Machine-learning estimates for known or invented materials.

Calculations on InAs0.125P0.875/GaAs0.5Sb0.5 on InP(110) with ML-HSE06+SOC (remark: this method failed a lab check) yield a VBO (InAs0.125P0.875 − GaAs0.5Sb0.5) of -0.73 eV. Calculations on Mg2Mn2SnSb (P4mm) with ML-r2SCAN meta-GGA yield a plasma frequency of 1.79 eV. Calculations on the GaAs0.5625Sb0.4375–In0.75Al0.125Ga0.125As0.8125P0.1875 heterointerface, strained to InAs0.5625P0.4375 (001) with ML-HSE06+SOC (remark: this method failed a lab check) yield a VBO (GaAs0.5625Sb0.4375 − In0.75Al0.125Ga0.125As0.8125P0.1875) of 0.51 eV. Calculations on bilayer ZrSiTe3 with ML-r2SCAN+rVV10 (remark: this method failed a lab check) yield an energy per unit area required to separate the layers of 0.305 J/m². With ML-r2SCAN+rVV10 with HSE06 band edges, we obtain for ML Bi2Se3 in contact with Os (10-10) (remark: this method failed a lab check) an n-type barrier height of -0.41 eV. With an ML model of a dielectric-dependent hybrid+SOC, we obtain for SrZr0.75Sn0.25O3/PbZr0.5Hf0.5O3 on LaInO3(001) (remark: this method failed a lab check) a VBO (SrZr0.75Sn0.25O3 − PbZr0.5Hf0.5O3) of -1.29 eV. With ML-r2SCAN+rVV10, we obtain for bilayer ZnAs2O4 (remark: this method failed a lab check) an energy per unit area required to separate the layers of 0.353 J/m². With ML-r2SCAN meta-GGA, we obtain for AgHg2InTe4 (I-42m) a G of 14.0 GPa. Calculations on the diamond (100)–ZrAg interface with ML-r2SCAN meta-GGA yield an interface energy per unit area of 2.70 J/m². Calculations on TiAl (101)/La2SiO5 (010) with ML-r2SCAN+rVV10 (remark: this method failed a lab check) yield a work per unit area to separate the interface into two free surfaces of 1.20 J/m². Calculations on Ta3RuGe2B (Fd-3m) with ML-DFT (PBEsol) yield a G of 115 GPa. Calculations on CsRb2TlI6 (R-3) with ML-HSE06 hybrid DFT yield an estimated bandgap of 1.87 eV.